# Values estimated by a neural network for known or invented materials

* PoThO4 (No. 141), (111) surface: ML-r2SCAN meta-GGA surface formation energy 0.7 J/m2
* In2Al2GeSb2Te (No. 5), (110) surface: ML-r2SCAN+rVV10 surface formation energy 0.7 J/m2
* Pa2CS (P63/mmc), (10-12) surface: ML-GGA-PBEsol surface formation energy 1.8 J/m2
* Na2HgGe2S6 (Cc), (22-1) surface: ML-r2SCAN+rVV10 surface formation energy 0.5 J/m2
* BaCaReN3 (P63/mmc), (10-10) surface: ML-r2SCAN meta-GGA surface formation energy 0.8 J/m2
* Hf2NbGe2 (No. 127), (201) surface: ML-GGA-PBEsol surface formation energy 2.1 J/m2
* Ac8K7RuO2(O2)15 (P1), (3-10) surface: ML-r2SCAN meta-GGA surface formation energy 0.4 J/m2
* RbPrSe4 (No. 5), (100) surface: ML-r2SCAN+rVV10 surface formation energy 0.4 J/m2